Estimates for ideal, clean interfaces

Calculations on Si-terminated La2SiO5(010) covered by Pb(111) with ML-estimated r2SCAN+rVV10 (remark: this method failed a lab check: a work of adhesion's change between two substrates) yield a reversible work per unit area to separate the interface into two free surfaces of 0.4 J/m^2. With ML-estimated r2SCAN+rVV10, we obtain for a C2/m Hf2Te(100)/Fd-3m PrPt2(100) junction a work per unit area to separate the interface into two free surfaces of 2.3 J/m^2.